Crystal; Method; Energy per unit area to separate the interface into unrelaxed slabs [J/m²]
1L-SnS supported on Y(10-10); ML-r2SCAN+rVV10; 4.47